monoclinic AgBSeS [Cc], (010) facet, from the bulk band edges by ML-HSE06 hybrid DFT → ionization energy 5.8 eV
PtRhF6 [C2], (100) surface, from the bulk band edges by ML-HSE06 hybrid DFT → ionization energy 9.1 eV
hexagonal Zn2OS [P6322], (10-11) facet, from the bulk band edges by ML-r2SCAN meta-GGA → ionization energy 6.0 eV
orthorhombic Ca4Hf3O10 [Pbca], (100) facet, from the bulk band edges by ML-r2SCAN meta-GGA → ionization energy 6.4 eV
rhombohedral LiYZr2N4 [R-3m], (0001) facet, from the bulk band edges by ML-HSE06 hybrid DFT → ionization energy 3.8 eV
tetragonal SmAlSF4 [P-42m], (100) facet, from the bulk band edges by ML-HSE06 hybrid DFT (remark: 4f levels left out) → ionization energy 7.1 eV
Fe(OH)Br [C2/m], (011) surface, from the bulk band edges by ML-HSE06 hybrid DFT → ionization energy 6.2 eV
triclinic Li2SmScSe4 [P-1], (1-11) facet, from the bulk band edges by ML-HSE06 hybrid DFT (remark: 4f levels left out) → ionization energy 5.6 eV